Estimates, from a fitted model

Keep in mind that the ML-estimated volume per atom of K2Mg3O12Se4 is 15.00 Å³.